Rough figures, taken from calculations and perturbed at random.

In the approximate r²SCAN (Ansatz, unrelaxed) description of C substituting for Si on the film side of the interface between Si and amorphous Ti₀.₅₀Si₀.₅₀ (sample 3, site 2, coordinated by 4 Ti and 4 Si), the change in electron barrier height (ΔΦ_B,n) is about -0.1 eV.
We consider As for Si in plane 2 (site 2, with 1 Co and 4 Si as neighbours) at a contact of amorphous Co0.50Si0.50 on Si, sample 1, for which the approximate r²SCAN (Ansatz, on VASP's structure, cells: 2) change in electron barrier height (ΔΦ_B,n) is -0.2 eV.
[approximate r²SCAN (VASP, unrelaxed, k points: 4, spin orbit: False)] The change in electron barrier height (ΔΦ_B,n) for sample 2 of the contact of amorphous Ni₀.₅₀(Si,Ge)0.50 on Si₀.₅Ge₀.₅ with Ge replaced by Sn at plane 2, site 4 (2 Ge and 2 Si neighbours) is about 0.1 eV.
For Se for Ge in plane 4 (site 3, with 1 Ge and 3 Si as neighbours) at a contact of amorphous Ti0.33(Si,Ge)0.67 on Si0.5Ge0.5, sample 4, the change in electron barrier height (ΔΦ_B,n) at the approximate r²SCAN (Ansatz, on VASP's structure) level of theory is -0.3 eV.
Going by approximate r²SCAN (Ansatz, on VASP's structure, k points: 3), the change in electron barrier height (ΔΦ_B,n) for Al in place of Ge in the film of an a-Ti₀.₅₀(Si,Ge)0.50-on-Si₀.₅Ge₀.₅ contact (site 17 of wide sample 3, coordination 5 Ti + 1 Ge + 3 Si) should be about -0.1 eV.
Method: approximate r²SCAN (VASP, unrelaxed, k points: 4); property: change in electron barrier height (ΔΦ_B,n); structure: Al for Ge in the film (site 13, with 8 Ti and 1 Si as neighbours) at a contact of amorphous Ti0.50(Si,Ge)0.50 on Si0.5Ge0.5, sample 3; value: about 0.05 eV.
The change in electron barrier height (ΔΦ_B,n) for sample 14 of the contact of amorphous Ti₀.₅₀Si₀.₅₀ on silicon with Si replaced by As at plane 5, site 1 (4 Si neighbours), according to approximate HSE06 + spin-orbit coupling, is about -0.64 eV.
The short answer is that the approximate r²SCAN (VASP, relaxed, k points: 4) change in electron barrier height (ΔΦ_B,n) for S substituting for Ge on the film side of the interface between Ge and amorphous Ti₀.₅₀Ge₀.₅₀ (sample 2, site 7, coordinated by 4 Ti and 1 Ge) is about 0.04 eV.
